Approximate values from a learned model for possibly hypothetical materials (not simulated directly):

C9H8Cl3SO2 (space group P2_1, monoclinic)
functional: ML-r²SCAN with spin–orbit coupling
valence spin splitting coefficient α: 0.0662 eV Å

Ag2Cr2SnS6 (space group C2/m)
functional: ML-r²SCAN shifted to the HSE06 gap
birefringence at long wavelengths: 0.131

ScCu5Ag2Sn2 (space group Cm)
functional: ML-DFT (r2SCAN)
hydrostatic bulk modulus: 104 GPa

Sr-Mg-Zn compound Sr4MgZn2 (space group R-3m, rhombohedral)
functional: ML-DFT (r2SCAN)
elastic constant (C11): 34 GPa

Sr5Mg2Sb10Pd6Rh (space group P-4m2, tetragonal)
functional: ML-r²SCAN+rVV10
colour CIELAB (L*): 64.3

MgCd2Te3 (space group Cc)
functional: ML-hybrid DFT (HSE06)
electronic polarisability: 31.4 Å³ per formula unit

Cu4Ag4Ga (space group I4/mmm)
functional: ML-DFT (r2SCAN)
Young's modulus: 88 GPa

Nb3Se4(10-10) deposited on ZrGe2(010)
functional: ML-r²SCAN+rVV10
contact potential: -0.29 eV

Hf-Zr-Ta-In compound Hf5Zr2Ta5In12 (space group P4/m, tetragonal)
functional: ML-DFT (r2SCAN)
width of hyperbolic range: 0.000 eV

Y-Ir-Cu-Al compound Y2Ir4CuAl3 (space group P-4m2, tetragonal)
functional: ML-DFT (r2SCAN)
states at the Fermi level: 0.396 per eV per atom

yttrium chromium arsenide YCr2As3 (space group P6_3/mmc, hexagonal)
functional: ML-r²SCAN+rVV10
density: 6.09 g/cm³

S2GaAlSe4 (space group I-42m)
functional: ML-DFT (r2SCAN)
zero point energy: 35.6 meV/atom

Sm8Cr7SbO24 (space group C2, monoclinic)
functional: ML-r²SCAN+U
remark: 4f moments left out
magnetisation: 0.053 T

GeTe12Mo4W (space group Cm)
functional: ML-r²SCAN+rVV10 and r²SCAN
largest longitudinal e: 0.16 C/m²

CuSbNbO6 (space group R3m, rhombohedral)
functional: ML-DFT (r2SCAN)
electron density of states mass: 6.2 m_e

In6Co6Se7S7 (space group P212121), at 300 K
functional: ML-r²SCAN+rVV10
frequency below which heat is carried (90%): 70.3 cm-1

Cd2TiOF6 (space group Cc)
functional: ML-DFT (r2SCAN)
refractive index: 1.70

ZnBe3Se4 (space group P-43m), Al on Zn's site, in the growth that favours it most
functional: ML-r²SCAN with HSE06 band edges
remark: further charges may be stable
formation energy with Fermi level at valence band top (charge 0): 1.77 eV

La2Ir4In3 (space group Cmce)
functional: ML-DFT (r2SCAN)
reflectance (450 nm): 50.5 %

zirconium tungsten nitride Zr3WN6 (space group Cmc2_1, orthorhombic), temp. 300 K
functional: ML-DFT (r2SCAN)
tunnelling percent of conductivity: 6.4

cesium chromium telluride CsCrTe2 (space group R3m, rhombohedral)
functional: ML-DFT (r2SCAN)
bulk over shear modulus: 1.72

GaAs0.125P0.875/Al0.5Ga0.5As0.5P0.5 on InP(001)
functional: ML-HSE06 with spin–orbit coupling
estimated second layer's gap: 1.32 eV

Rh-Pt-Sn compound RhPtSn4 (space group P4/mmm, tetragonal)
functional: ML-DFT (r2SCAN)
remark: probably metallic, and in good metals electrons carry most of the heat
minimum lattice thermal conductivity: 0.557 W/(m K)

BaCa4Se5 (space group I-4), at 300 K
functional: ML-r²SCAN+rVV10
frequency below which heat is carried (50%): 39.0 cm-1